Neural-network predictions

Q: What does ML-r2SCAN+rVV10 give for a neutral Vac_Se center in AgSeTl (space group P4/nmm, no. 129) (Se-rich limit)?
A: The formation energy E_f is 1.9 eV.

Task: estimate the ML-r2SCAN+rVV10 with HSE06 band edges result for a Ba(110) coating on LiCl(001).
Answer: electron Schottky barrier 1.8 eV

Task: estimate the ML-r²SCAN result for ordered BeZnTe₀.₂₅SeS₀.₇₅ (space group P2₁/c, no. 14) (remark: without LO-TO splitting).
Answer: top zone-centre optical mode 565 cm-1

Q: What does ML-r2SCAN+rVV10 give for amorphous Ni89Ti11 oxide (remark: a learned potential made the glass)?
A: The density ρ is 5.5 g/cc.

Q: What does an ML model of a learned potential give for amorphous Ge77Y15Sc8 oxynitride with 14% N?
A: The density ρ is 4.0 g/cc.

Task: estimate the ML-r²SCAN result for an Y₃Co/a-ZrO₂ stack, with 4.5 interfacial O atoms per nm² (remark: a learned potential made the glass; this method failed a lab check).
Answer: EWF 3.5 eV

Q: What does ML-r2SCAN+rVV10 give for amorphous Si86Co14 oxide (remark: a learned potential made the glass)?
A: The density ρ is 2.5 g/cc.

Task: estimate the ML-r2SCAN+rVV10 result for 1L PtTe₂ contacted by Cd(101̄0).
Answer: unrelaxed W_sep 0.5 J m⁻²

Q: What does ML-r²SCAN give for the (001) surface of Hf3Zr3Ni9BPt2 (space group I4/m)?
A: The WF is 4.3 eV.

Task: estimate the ML model of a learned potential result for amorphous Si–Ti–Y–O–N (20.9 at.% Si, 11.9 at.% Ti, 3.2 at.% Y, 51.2 at.% O and 12.8 at.% N).
Answer: density ρ 3.2 g/cc

Task: estimate the ML-r2SCAN+rVV10 result for amorphous N81Al13Sc6 oxide (remark: a learned potential made the glass).
Answer: density ρ 3.2 g/cc

Q: What does ML-r2SCAN with hybrid band edges give for amorphous Ta0.7Ga0.3O2.2 on 4H-SiC (remark: a learned potential made the glass; this method failed a lab check)?
A: The conduction-edge offset (barrier for electrons) is 0.5 eV.